compound & symmetry & theory & static k value \\
\hline
InVThO$_{5}$(ThO$_{3}$) & Pca2$_{1}$ & ML-r2SCAN meta-GGA & 24 \\
La$_{3}$VSi$_{6}$O$_{18}$ & P1 & ML-r2SCAN meta-GGA & 10 \\
KVO$_{2}$(SO$_{4}$)·H$_{2}$O & P2$_{1}$2$_{1}$2$_{1}$ & ML-r2SCAN meta-GGA & 9 \\
Cr2ZrGeSe6 & Fdd2 & ML-r2SCAN and r2SCAN+rVV10 & 23 \\
ScB$_{3}$S$_{6}$ & Pa$\bar{3}$ & ML-r2SCAN and r2SCAN+rVV10 & 8 \\
NaYZn(SO4)3 & R3c & ML-r2SCAN meta-GGA & 7 \\
TlNa2CrO4 & P21/m & ML-r2SCAN+U, with HSE06's ε∞ & 13 \\
RaLaScZrO$_{6}$ & P2$_{1}$/c & ML-r2SCAN meta-GGA & 39 \\
SrBe$_{3}$O$_{4}$ & P$\bar{6}$2c & ML-r2SCAN meta-GGA & 9 \\
CrAgP$_{2}$Pb$_{5}$O$_{16}$ & I4$_{1}$22 & ML-r2SCAN+U and HSE06 & 24 \\
Bi3Sb3As2S12 & P212121 & ML-r2SCAN and r2SCAN+rVV10 & 36 \\
Cs$_{4}$K$_{2}$VS$_{13}$ & C2/m & ML-r2SCAN and r2SCAN+rVV10 & 7 \\
Zn2Ga2O5 & C2 & ML-r2SCAN+rVV10 & 9 \\
Ca$_{3}$Cu$_{3}$Si$_{8}$Ge$_{4}$O$_{30}$ & P4/ncc & ML-r2SCAN and HSE06 & 7 \\
Mg$_{2}$In$_{6}$Ge$_{2}$Te$_{7}$ & P222$_{1}$ & ML-HSEsol & 13 \\
Ca$_{4}$LaAg$_{3}$O$_{8}$ & P$\bar{1}$ & ML-r2SCAN+U, with HSE06's ε∞ & 17 \\
Mg$_{2}$Ti$_{2}$Cr$_{3}$SbO$_{12}$ & P$\bar{1}$ & ML-r2SCAN+U and HSE06 & 15 \\
Ga2SiTe5 & Cc & ML-r2SCAN+rVV10 and HSE06 & 12 \\
lithium indium telluride & P$\bar{4}$m2 & ML-r2SCAN+rVV10 & 9 \\
C$_{14}$H$_{8}$CuCl$_{4}$N$_{4}$O$_{4}$ & P$\bar{1}$ & ML-r2SCAN+rVV10 and HSE06 & 4.2 \\
MgAl$_{2}$TiO$_{6}$ & P2$_{1}$/c & ML-r2SCAN and HSE06 & 16 \\
FrRu(SO4)2 & P-42m & ML-r2SCAN meta-GGA & 7 \\
CaAg$_{2}$GeS$_{4}$ & P$\bar{4}$2m & ML-r2SCAN meta-GGA & 9 \\
Ta4CrSiO12 & P-1 & ML-r2SCAN+U and HSE06 & 21 \\
SrPb$_{3}$S$_{4}$ & R$\bar{3}$m & ML-r2SCAN meta-GGA & 88 \\
K$_{2}$ZnV$_{2}$O$_{7}$ & P4$_{2}$/mnm & ML-r2SCAN and r2SCAN+rVV10 & 7 \\
BaLaMnCuS4 & Cmcm & ML-r2SCAN and PBEsol+U & 17 \\
CaAg2S2 & P-3m1 & ML-r2SCAN and r2SCAN+rVV10 & 14 \\
Ba2B2S5 & P1 & ML-r2SCAN and r2SCAN+rVV10 & 8 \\
Ag$_{2}$BeGeO$_{4}$ & I$\bar{4}$2m & ML-r2SCAN+rVV10 & 10 \\
BeCdSn$_{2}$P$_{4}$ & I$\bar{4}$ & ML-r2SCANh & 12 \\
BaBeFeF7 & Cc & ML-r2SCAN+U and HSE06 & 9 \\